Calculated results with some random noise added

[approximate r2SCAN] La2O3, Ru atom at an interstitial site carrying total charge +2, hexagonal (remark: If the spin changes on the way, to 2 unpaired electrons, the barrier in r2SCAN could be as low as 2.71 eV; If the spin changes on the way, to 2 unpaired electrons, the barrier in HSE06 could be as low as 2.69 eV): hopping barrier for long-range diffusion (within the (0 0 1) plane) = 2.96 eV